Machine-learning estimates, not calculations

Within estimated HSE06, the arsenic-magnesium pair (As_{C}–Mg_{C}) in 4H-SiC (remark: shallow levels aren't counted) is found to have a transition level ε(3+/2+) measured from the VBM of 0.26 eV.

The carbon-vacancy pair (C_{Zn}–V_{Zn}) in ZnO was studied in ML-HSE06, where its complex binding energy for Fermi energy at the conduction band edge (energy cost of separating the pair) equals 2.2 eV.

The chlorine-potassium pair (Cl_{i}–K_{i}) in GaN was studied in ML-predicted HSE06, where its complex binding energy for neutral defects (energy cost of separating the pair) equals 1.45 eV.

Within ML-predicted HSE06, migration of the Nb_{La}–V_{La} pair in La2O3 (space group #164) (hexagonal, 1- charge state) is found to have a migration barrier of 2.02 eV.

The hafnium-vacancy pair (Hf_{Si}–V_{Ge}) in zinc-blende SiGe (alloy with ordered site occupancy) was studied in surrogate HSE06, where its complex binding energy for (Hf_{Si}-V_{Ge})^0 formed from Hf_{Si}^0 + V_{Ge}^0 (energy cost of separating the pair) equals 1.19 eV.

Within surrogate r2SCAN, carbon diffusing interstitially in AlN (neutral charge state) is found to have a migration barrier of 1.86 eV.

The beryllium-carbon pair (Be_{Ga}–C_{i}) in GaSb was studied in surrogate HSE06, where its complex binding energy for neutral defects (energy cost of separating the pair) equals 0.5 eV.

Within ML-estimated HSE06, the niobium-tungsten pair (Nb_{Zr}–W_{Zr}) in monoclinic ZrO2 (remark: shallow levels aren't counted) is found to have a transition level ε(+/0) measured from the VBM of 3.78 eV.

Within estimated HSE06, the hafnium-nitrogen pair (Hf_{Mg}–N_{O}) in MgO is found to have a complex binding energy for (Hf_{Mg}-N_{O})^+ formed from Hf_{Mg}^2+ + N_{O}^- (energy cost of separating the pair) of 1.79 eV.

Antisite oxygen on the nitrogen sublattice neighboring a vanadium interstitial defect in Si2N2O (space group #36) was studied in ML-estimated HSE06 (remark: shallow levels aren't counted), where its transition level ε(2+/+) measured down from the CBM equals 4.21 eV.

Within ML-predicted HSE06, the magnesium-silicon pair (Mg_{Hf}–Si_{Zr}) in HfZrO4 (space group #7) (alloy with ordered site occupancy) is found to have a complex binding energy for Fermi energy at mid-gap (energy cost of separating the pair) of 0.46 eV.

Within ML-r2SCAN, iodine diffusing interstitially in In2O3 (space group #206) (bixbyite, 3+ charge state) is found to have a migration barrier of 1.53 eV.

Lu on Hf's site next to interstitial O in monoclinic HfO2 (space group P21/c) was studied in ML-predicted HSE06, where its complex binding energy for (Lu_{Hf}-O_{i})^3- formed from Lu_{Hf}^- + O_{i}^2- (energy cost of separating the pair) equals -0.13 eV.

Within estimated HSE06, the bromine-carbon pair (Br_{O}–C_{Si}) in alpha-quartz SiO2 (space group #154) is found to have a complex binding energy for (Br_{O}-C_{Si})^+ formed from Br_{O}^+ + C_{Si}^0 (energy cost of separating the pair) of 1.42 eV.

Migration of the P_{Ge}–V_{Ge} pair in Ge (1- charge state) was studied in estimated HSE06, where its migration barrier equals 1.5 eV.

Within ML-predicted r2SCAN, migration of the Ta_{Ga}–V_{Ga} pair in Ga2O3 (space group #12) (β-phase, 2- charge state) is found to have a migration barrier of 2.45 eV.